# Approximate values from a learned model for real and hypothetical materials

1. Au3Br8 (space group P21/c), (10-2) surface: ML-r²SCAN+rVV10 ionization potential 6.8 eV
2. Ir<sub>3</sub>Ti gate on a-HfO<sub>2</sub>, with 4.5 O/nm² at the interface: ML-r2SCAN (remark: a learned potential made the glass; this method failed a lab check) effective work function 5.0 eV
3. hexagonal Al<sub>2</sub>Fe<sub>3</sub>Gd (space group P6/mmm, #191), neutral V<sub>Al</sub>, aluminum chemical potential at its upper limit: ML-r2SCAN defect formation energy 2.6 eV
4. triclinic H<sub>9</sub>NO<sub>3</sub>S<sub>2</sub>Se<sub>15</sub> (space group P-1, #2): ML-r²SCAN+rVV10 mean electron mass 1.8 electron masses
5. Ag2SiS3 (space group Cc): ML-HSE06 electronic permittivity 5.7
6. SrLa2Cu2O6 (space group I4/mmm), Sr and La on each other's sites, charge: 0: ML-r2SCAN energy to exchange two nearby atoms 0.7 eV
7. Ru(0001)/PbWO<sub>4</sub>(001) interface: ML-r²SCAN+rVV10 with HSE06 band edges electron barrier 1.6 eV
8. amorphous Al67Sb33 oxide: an ML model of a learned potential density 3.7 g/cm³
9. monoclinic La<sub>3</sub>Na<sub>3</sub>Po<sub>2</sub>Se<sub>4</sub> (space group C2/m, #12): ML-r2SCAN energy of formation -1.8 eV per atom
10. tetragonal B<sub>2</sub>Co<sub>2</sub>Pr (space group I4/mmm, #139): ML-r2SCAN mean linear thermal expansion at 300 K 8 ppm/K
11. hexagonal CaN<sub>2</sub>Zr<sub>3</sub> (10-10) surface (space group P6<sub>3</sub>/mmc, #194): ML-RPBE adsorption energy of OH by RPBE -2.4 eV
12. UHfV2C4 (space group P2/m), (111) surface: ML-r2SCAN work function 3.3 eV
13. Fe(110)/polar orthorhombic hafnia-type ZrO<sub>2</sub>(210) interface: ML-r²SCAN+rVV10 with HSE06 band edges electron barrier 1.7 eV
14. InAs0.9375P0.0625/Al0.125Ga0.875As0.125Sb0.875 on Al0.875Ga0.125Sb(110): ML-HSE06 with spin–orbit coupling (remark: this method failed a lab check) electron barrier from the first layer into the second 0.8 eV
15. orthorhombic GaLaO<sub>3</sub> (001) surface (space group Pnma, #62), from the bulk band edges: ML-HSE06 ionization potential 7.2 eV
16. amorphous germanium-boron-tellurium (40 at.% Ge, 29 at.% B and 31 at.% Te): ML-r2SCAN (remark: a learned potential made the glass) static dielectric constant 21
17. Pd<sub>2</sub>SbTe<sub>2</sub> in bilayer form: ML-r²SCAN+rVV10 (remark: this method failed a lab check) work of separation 0.59 J/m²
18. rhombohedral AlGeSe (0001) surface (space group R-3m, #166): ML-r²SCAN+rVV10 ionization potential 4.6 eV
19. ScNi2Ga on BAs(110): ML-r2SCAN interface energy 0.4 J/m²
20. monoclinic AgNaO<sub>8</sub>Re<sub>2</sub> (space group C2/m, #12), As<sub>O</sub>: ML-HSE06 (remark: further charges may be stable) transition level above valence band (0/-1) 2.4 eV
21. amorphous SiO2/HfO2 with an oxide layer of 75% Rb and 25% Tl: ML-r2SCAN (remark: a learned potential made the glass; this method failed a lab check; the HfO2 is largely crystalline) threshold shift -1.89 V
22. monoclinic Ag<sub>2</sub>MgSe<sub>3</sub>SiTe (space group Cm, #8): ML-r2SCAN electronic permittivity by r2SCAN 6.8
23. orthorhombic As<sub>2</sub>SeY<sub>3</sub> (103) surface (space group Immm, #71): ML-PBEsol surface energy 0.7 J/m²
24. Fm-3m LuS(100) on I-42d CuBSe2(110): ML-r²SCAN+rVV10 with HSE06 band edges (remark: this method failed a lab check) electron barrier 1.3 eV
25. AuCu3 on In2AsP(001): ML-r2SCAN interface energy 0.8 J/m²
26. crystalline Nb<sub>3</sub>MoN<sub>4</sub> gate on a-HfO<sub>2</sub>, with 4.5 O/nm² at the interface: ML-r2SCAN (remark: a learned potential made the glass) unrelaxed work of separation 4.3 J/m²
27. triclinic BaC<sub>3</sub>La (space group P-1, #2): ML-r2SCAN energy of formation -0.2 eV per atom
28. Ge<sub>2</sub>As<sub>2</sub>Te<sub>5</sub>(0001) on Y<sub>2</sub>Se<sub>3</sub>(0001) [R-3m]: ML-r²SCAN+rVV10 with HSE06 band edges valence offset (film less substrate) 1.6 eV
29. Pt(001) on LiCl(110) (rock salt structure): ML-r²SCAN+rVV10 with HSE06 band edges electron barrier 4.4 eV
30. monoclinic CaNaPd<sub>2</sub>Si (101) surface (space group C2, #5): an ML model of the study of adsorption in HSE06 (starting from r²SCAN's structures) adsorption energy of H by HSE06 -0.6 eV
31. a-Zn<sub>34.9</sub>Ga<sub>9.3</sub>Sn<sub>2.3</sub>O<sub>53.5</sub>: ML-r2SCAN (remark: a learned potential made the glass) static dielectric constant 13
32. LaRh(010) deposited on Ca<sub>3</sub>VN<sub>3</sub>(001), lattice match 2: ML-r²SCAN+rVV10 with HSE06 band edges (remark: this method failed a lab check) electron barrier 0.5 eV